## Ti2H6N4O4PRb in Fdd2, no. 43
ML-r2SCAN+rVV10 results
hole mass: 3.7 m_e

## Mg2Zn15Cd3Se12S8 in P1
ML-r2SCAN+rVV10 results
hole mass: 0.88 m_e